Estimated by a model fitted to DFT

{"compound": "wurtzite AlN", "system": "one As atom in place of a host N atom and Sc at a site normally held by Al on neighbouring sites", "method": "surrogate HSE06", "binding energy for all-neutral constituents [eV]": -0.05}
{"compound": "monoclinic HfO2", "space_group": "P21/c", "system": "nearest-neighbor pair of titanium substituting for hafnium and iron in place of one hafnium atom", "method": "estimated HSE06", "pair binding energy (Fe_Hf(-2) + Ti_Hf(-1) → Fe_Hf–Ti_Hf(-3)) [eV]": -0.31}
{"compound": "bixbyite In2O3", "system": "Ta-on-In substitution and the C-on-O substitution on neighbouring sites", "method": "surrogate HSE06", "energy lowering upon pairing, C_O(+4) + Ta_In(+2) → C_O–Ta_In(+6) [eV]": -2.69}
{"compound": "HfZrO4", "space_group": "Pc", "system": "substitutional O on the Hf sublattice paired with substitutional Sc on the Hf sublattice, an ordered alloy", "method": "ML-predicted HSE06", "binding energy (positive if they attract) (O_Hf(-3) + Sc_Hf(-1) → O_Hf–Sc_Hf(-4)) [eV]": -0.01}
{"compound": "4H-SiC", "system": "Ni substituting for Si adjacent to C at an interstitial site", "method": "ML-HSE06", "fixed-charge binding energy (q = +2) [eV]": 1.84}
{"compound": "rhombohedral LaAlO3", "space_group": "R-3c", "system": "nearest-neighbor pair of an oxygen vacancy and lutetium on the aluminum site", "method": "ML-predicted HSE06", "defect-pair binding energy for Lu_Al(0) + v_O(+1) → Lu_Al–v_O(+1) [eV]": 0.42}
{"compound": "diamond cubic Si", "system": "complex of silver replacing a silicon atom and sulfur on the silicon site", "method": "estimated HSE06", "charge-conserving binding energy for Ag_Si(-1) + S_Si(0) → Ag_Si–S_Si(-1) [eV]": 2.27}
{"compound": "2H-WSe2", "system": "nearest-neighbor pair of Si on the W site and O in place of one Se atom", "method": "estimated HSE06", "association energy for O_Se(0) + Si_W(-1) → O_Se–Si_W(-1) [eV]": 0.2}
{"compound": "β-Ga2O3", "system": "1NN complex of the Sc-on-Ga substitution with a single Fe atom replacing Ga", "method": "estimated HSE06", "binding energy of the 0 complex [eV]": 0.03}
{"compound": "wurtzite GaN", "space_group": "P63mc", "system": "complex of a C atom occupying a Ga site and Cu on the Ga site", "method": "ML-predicted HSE06", "binding energy with the Fermi level at the conduction band's bottom [eV]": 1.32}
{"compound": "zinc-blende GaAs", "space_group": "F-43m", "system": "Sb at a site normally held by Ga and Ga at a site normally held by As side by side", "method": "ML-predicted HSE06", "binding energy (positive if they attract) (Fermi level at the valence band's top) [eV]": 0.61}
{"compound": "h-BN", "space_group": "P63/mmc", "system": "complex of C substituting for B and Se at a N site", "method": "estimated HSE06", "binding energy for C_B(0) + Se_N(+1) → C_B–Se_N(+1) [eV]": 0.72}
{"compound": "monoclinic ZrO2", "system": "substitutional Y on the Zr site adjacent to Ag at a site normally held by Zr", "method": "ML-estimated HSE06", "binding energy evaluated at the host's own trapped hole's level [eV]": 0.68}
{"compound": "diamond-cubic Ge", "space_group": "Fd-3m", "system": "extra Cr atom between lattice sites and the Sn-on-Ge substitution on neighbouring sites", "method": "ML-predicted HSE06", "complex binding energy with E_F at the valence band's top [eV]": 0.07}
{"compound": "SiGe, ordered as zinc blende (the real alloy is random)", "system": "nearest-neighbour pair of one Na atom in place of a host Si atom and the Mn interstitial", "method": "ML-predicted HSE06", "binding energy (positive if they attract) (Na_Si(-1) + Mn_i(+1) → Na_Si–Mn_i(0)) [eV]": 1.63}
{"compound": "hexagonal La2O3", "space_group": "P-3m1", "system": "C on the La site next to Re substituting for La", "method": "estimated HSE06", "complex binding energy, C_La(-3) + Re_La(0) → C_La–Re_La(-3) [eV]": 1.78}